Estimates for ideal, clean interfaces

[ML-r2SCAN+rVV10] R-3m B6O(10-11) on I-4 InPS4(100): interface separation energy = 1.83 J/m2
[ML-r2SCAN+rVV10] TiSe2(0001) [P-3m1]/TaIr3(111) [Pm-3m] stack: interface separation energy = 1.59 J/m2
[ML-r2SCAN+rVV10] InBi(102) [P4/nmm]/NbPd3(112) [I4/mmm] stack: interface separation energy = 2.03 J/m2
[ML-r2SCAN+rVV10] WTe2(001) [Pmn2_1]/MnTe(0001) [P6_3/mmc] stack (remark: this method failed a lab check: work of separation): interface separation energy = 0.25 J/m2
[ML-r2SCAN+rVV10] Pm-3m NbIr3(100) on P-3m1 CaCd2Sb2(0001) (remark: this method failed a lab check: work of separation): interface separation energy = 2.72 J/m2
[ML-r2SCAN+rVV10] RuAl(110) on Mo-ended Mo3Si(001) (A15 structure) (remark: this method has passed no lab check, and failed one on pairs that react): work of interfacial separation per unit area = 3.9 J/m2
[ML-r2SCAN+rVV10] Cmcm ScSi(001) on P-1 Mg2V2O7(001) (remark: this method failed a lab check: work of separation): interface separation energy = 1.46 J/m2
[ML-r2SCAN+rVV10] MoGe2(101) [Pnma]/SrF2(111) [Fm-3m] stack (remark: this method failed a lab check: work of separation): interface separation energy = 0.64 J/m2
[ML-r2SCAN+rVV10] IrO2(100) [P4_2/mnm]/CdZnTe2(112) [P-4m2] [zincblende (110)] stack (remark: this method failed a lab check: work of separation): interface separation energy = 1.3 J/m2
[ML-r2SCAN+rVV10] Pt2Si3(10-10) [P6_3/mmc]/LiRhO2(10-14) [R-3m] stack (remark: this method failed a lab check: work of separation): interface separation energy = 2.15 J/m2
[ML-r2SCAN+rVV10] Bi2SiO5(100) [Cmc2_1]/ZnGa2Se4(100) [I-4] stack: interface separation energy = 0.78 J/m2
[ML-r2SCAN+rVV10] TbHg(100) [Pm-3m]/Cu3Sn(100) [Pmmn] stack: interface separation energy = 2.5 J/m2